Learned estimates of DFT results for possibly hypothetical materials (not calculations).

ML-r2SCAN+rVV10 run on monolayer BiOBr on PtTe2 finished: ideal work of separation (unrelaxed) = 0.22 J/m²